Estimates for ideal, clean interfaces

HgPo (100) [Fm-3m] with an Os (10-10) [P6_3/mmc] overlayer was studied in ML-predicted r²SCAN+rVV10, where its work of separation per unit area equals 2.4 J m-2. Fm-3m Ir(110) on Pnma CaZrO3(001) was studied in ML-predicted r²SCAN+rVV10 (remark: this method failed a lab check: work of separation), where its work of separation per unit area equals 2.1 J m-2.